Learned estimates of DFT results for known or invented materials (not simulated directly):

At the ML-HSE06 with spin–orbit coupling level, the AlAs1−xSbx (x = 0.0625)/Si heterojunction, (001) orientation, at the in-plane lattice constant of Si0.25Ge0.75 (remark: this method failed a lab check) shows an electron barrier from AlAs0.9375Sb0.0625 into Si of -0.57 eV. According to ML-DD-RSH-CAM, phosphorus-site germanium (Ge_{P}) in HgP2 [P43212] (remark: further charges may be stable) has an acceptor ionization energy (0/1−) of 0.44 eV. At the ML-r2SCAN+rVV10 level, Ta2Ag7H8C4N8F17 [P-1] shows a ΔHf of -1.33 eV per atom. At the ML-DFT (PBEsol) level, AgInSnTe4 [I-4] shows a G of 14.2 GPa. According to an ML model of a dielectric-dependent hybrid with spin–orbit coupling, the PbZrO3/BiGaxLu1−xO3 (x = 0.5) heterojunction, (001) orientation, at the in-plane lattice constant of BaSnO3 (remark: this method failed a lab check) has a hole barrier from PbZrO3 into BiGa0.5Lu0.5O3 of 0.04 eV. At the ML-HSE06 with spin–orbit coupling level, the Zn0.5Cd0.0625Mg0.4375S0.25Se0.75/AlAs heterojunction, (110) orientation, at the in-plane lattice constant of Ge0.90625Sn0.09375 (remark: this method failed a lab check) shows a hole barrier from Zn0.5Cd0.0625Mg0.4375S0.25Se0.75 into AlAs of -1.11 eV. According to ML-HSE06 hybrid DFT, Tm2MgGeO6 [P31c] has an ε∞ of 3.53. According to ML-r2SCAN with HSE06 band edges, the interface between Hf2Ga3 and Si (111), with In segregation (remark: this method failed a lab check) has an n-type SBH of 0.46 eV.